Output of a DFT surrogate for known or invented materials:

When Pb2ZnSe3 (Pnma) is calculated with ML-r2SCAN+rVV10, the energy of formation is -0.65 eV per atom.
When NaSbO3/YInO3 on K0.5Ag0.5NbO3(001) is calculated with an ML model of a dielectric-dependent hybrid + spin-orbit coupling (remark: this method failed a lab check), the hole barrier from the first layer into the second is -0.82 eV.
When the (100) surface plane of monoclinic MgAl$_{4}$S$_{7}$ (P2$_{1}$) is calculated with ML-r2SCAN meta-GGA, the surface energy is 0.45 J/m².
When Mg$_\text{Y}$ in hexagonal YF$_{3}$ (yttrium fluoride) (P6$_{3}$/m) is calculated with ML-HSE06 hybrid DFT (remark: further charges may be stable), the transition level above valence band (0/-1) is 1.78 eV.
When a Pt(001)/rutile-structured TiO$_{2}$(101) stack is calculated with ML-r2SCAN+rVV10 (remark: this method failed a lab check), the work of separation is 1.37 J/m².
We ran ML-r2SCAN+rVV10 on hexagonal CaAgAs (P6$_{3}$mc) (at T = 300 K) and found that its isotopically pure lattice thermal conductivity is 1.61 W/(m K).
When the junction between In$_{0.5}$Ga$_{0.5}$As$_{0.75}$Sb$_{0.25}$ and AlSb on In$_{0.75}$Al$_{0.25}$As$_{0.1875}$P$_{0.8125}$(001) is calculated with ML-HSE06 + spin-orbit coupling (remark: this method failed a lab check), the electron barrier from the first layer into the second is 0.61 eV.
We ran ML-r2SCAN meta-GGA on monoclinic BaMg$_{2}$Al$_{2}$N$_{4}$ (Cm) and found that its mean electron mass is 0.71 electron masses.
When In0.75Al0.25As/In0.8125Ga0.1875As0.75Sb0.25 on InP(001) is calculated with ML-HSE06 + spin-orbit coupling (remark: this method failed a lab check), the hole barrier from the first layer into the second is -0.49 eV.
When the (111) surface plane of cubic NbOsP$_{2}$ (Fm-3m) is calculated with ML-r2SCAN meta-GGA, the surface energy is 0.88 J/m².
When orthorhombic Ni$_{3}$Mo$_{7}$O$_{20}$ (Cmc2$_{1}$) is calculated with ML-HSE06 hybrid DFT, the electronic permittivity is 6.20.
When tetragonal Sc$_{12}$GeAsSe$_{4}$ (I4mm) is calculated with ML-r2SCAN meta-GGA, the resistivity at 300 K is 96 μΩ cm.
We ran ML-r2SCAN+rVV10 on monolayer MoSe2 on Zn(0001) and found that its unrelaxed work of separation is 0.46 J/m².
When the (210) surface plane of tetragonal W$_{5}$Ru$_{3}$ (P-4m2) is calculated with ML-r2SCAN meta-GGA, the surface energy is 3.21 J/m².
We ran ML-r2SCAN+rVV10 with HSE06 band edges on CdTe(100) deposited on MgF$_{2}$(101) and found that its valence offset (film less substrate) is 5.52 eV.
We ran ML-r2SCAN+rVV10 on the (110) surface of Ru2TlBi (Fm-3m) and found that its work function is 4.36 eV.